Rough figures, taken from calculations and perturbed at random

wurtzite GaN, $\mathrm{As_{N}}$–$\mathrm{C_{Ga}}$ pair by approximate HSE (remark: As_N–C_Ga(+1) can rearrange into a lower defect; As_N–C_Ga can rearrange into a lower defect) → E$_{b}$ for ($\mathrm{As_{N}}$-$\mathrm{C_{Ga}}$)$^{•}$ from $\mathrm{As_{N}}^{×}$ + $\mathrm{C_{Ga}}^{•}$ (energy cost of separating the pair) 1.72 eV